Approximate values from a learned model (not calculations)

Compound, Method, Remark, Work of adhesion [J m⁻²]
double-layer Bi2SeO6, ML-r2SCAN+rVV10, this method failed a lab check, 0.50
double-layer CrAu2S4, ML-r2SCAN+rVV10, this method failed a lab check, 0.34
bilayer CrTeBr, ML-r2SCAN+rVV10, this method failed a lab check, 0.25
double-layer In2S5, ML-r2SCAN+rVV10, this method failed a lab check, 0.38
double-layer MoCu2S4, ML-r2SCAN+rVV10, this method failed a lab check, 0.28
double-layer Bi2Te2Se, ML-r2SCAN+rVV10, this method failed a lab check, 0.29
double-layer CoF2, ML-r2SCAN+rVV10, this method failed a lab check, 0.35
double-layer MnS, ML-r2SCAN+rVV10, this method failed a lab check, 0.38
double-layer Mn(ORb)2, ML-r2SCAN+rVV10, this method failed a lab check, 0.35
double-layer AuSe, ML-r2SCAN+rVV10, this method failed a lab check, 0.40
double-layer Mo2FeCl10, ML-r2SCAN+rVV10, this method failed a lab check, 0.21
double-layer Cu2As4Se3Sb2, ML-r2SCAN+rVV10, this method failed a lab check, 0.37